Properties predicted by machine learning (not calculations)

[ML-r2SCAN+rVV10 with HSE06 band edges] Fm-3m NaBr(110) on Fm-3m CaO(100), coincidence cell 2: valence-band edge of NaBr above that of CaO = -1.13 eV